{"formula": "Cd3 Hg3 S12 Se6 Si4 Sn3", "sg": "P-1, No. 2", "xc": "ML-r2SCAN+rVV10", "remark": "without LO-TO splitting", "maximum zone-center phonon frequency (no LO-TO splitting) [cm^-1]": 556}
{"formula": "Mn2 Ni3 O8", "sg": "P6222, No. 180", "xc": "ML-PBEsol+U", "remark": "without LO-TO splitting", "maximum zone-center phonon frequency (no LO-TO splitting) [cm^-1]": 723}
{"formula": "Ca1 Ga2 P2", "sg": "P63/mmc, No. 194", "xc": "ML-r2SCAN", "remark": "without LO-TO splitting", "maximum zone-center phonon frequency (no LO-TO splitting) [cm^-1]": 340}
{"formula": "Cd1 Cs1 Sm1 Te3", "sg": "P21, No. 4", "xc": "ML-r2SCAN+rVV10", "remark": "without LO-TO splitting", "maximum zone-center phonon frequency (no LO-TO splitting) [cm^-1]": 165}
{"formula": "Li12 O42 Sb14 Zn1", "sg": "P1, No. 1", "xc": "ML-r2SCAN", "remark": "without LO-TO splitting", "maximum zone-center phonon frequency (no LO-TO splitting) [cm^-1]": 815}
{"formula": "bismuth sulfochloride (BiSCl)", "sg": "Pnma, No. 62", "xc": "ML-r2SCAN+rVV10", "remark": "without LO-TO splitting", "maximum zone-center phonon frequency (no LO-TO splitting) [cm^-1]": 303}
{"formula": "Pt3 Ti1", "sg": "P6322, No. 182", "xc": "ML-r2SCAN", "remark": "without LO-TO splitting", "maximum zone-center phonon frequency (no LO-TO splitting) [cm^-1]": 236}
{"formula": "Bi2 Ni1 Ru1 Zr2", "sg": "I-42d, No. 122", "xc": "ML-r2SCAN", "remark": "without LO-TO splitting", "maximum zone-center phonon frequency (no LO-TO splitting) [cm^-1]": 218}
{"formula": "K2LiSb3O9", "sg": "Amm2", "xc": "ML-r2SCAN", "remark": "without LO-TO splitting", "maximum zone-center phonon frequency (no LO-TO splitting) [cm^-1]": 829}
{"formula": "Mn2GaYSe4", "sg": "I-4", "xc": "ML-r2SCAN", "remark": "without LO-TO splitting", "maximum zone-center phonon frequency (no LO-TO splitting) [cm^-1]": 233}
{"formula": "Au1 K3 O2", "sg": "R-3m, No. 166", "xc": "ML-r2SCAN", "remark": "without LO-TO splitting", "maximum zone-center phonon frequency (no LO-TO splitting) [cm^-1]": 574}
{"formula": "ordered CdCu2Si0.5Ge0.5Se4", "sg": "P1, No. 1", "xc": "ML-r2SCAN+rVV10", "remark": "without LO-TO splitting", "maximum zone-center phonon frequency (no LO-TO splitting) [cm^-1]": 393}
{"formula": "Cu8 O10 Rb4 S1", "sg": "P63/m, No. 176", "xc": "ML-r2SCAN+U", "remark": "without LO-TO splitting", "maximum zone-center phonon frequency (no LO-TO splitting) [cm^-1]": 823}
{"formula": "Ba4Ti11O26", "sg": "P1", "xc": "ML-r2SCAN", "remark": "without LO-TO splitting", "maximum zone-center phonon frequency (no LO-TO splitting) [cm^-1]": 874}
{"formula": "nickel stannate (NiSnO3)", "sg": "R3c, No. 161", "xc": "ML-r2SCAN+U", "remark": "without LO-TO splitting", "maximum zone-center phonon frequency (no LO-TO splitting) [cm^-1]": 685}
{"formula": "Na2Sn2Ge2O7", "sg": "P-3", "xc": "ML-r2SCAN", "remark": "without LO-TO splitting", "maximum zone-center phonon frequency (no LO-TO splitting) [cm^-1]": 855}